Machine-learning estimates, not calculations

compound & symmetry & case & functional & energy released by the reaction K_Al(0) + C_i(+2) → K_Al–C_i(+2) [eV] \\
\hline
zinc-blende AlAs & F-43m & nearest-neighbor pair of a C_i interstitial and K substituting for Al & ML-predicted HSE06 & 1.19 \\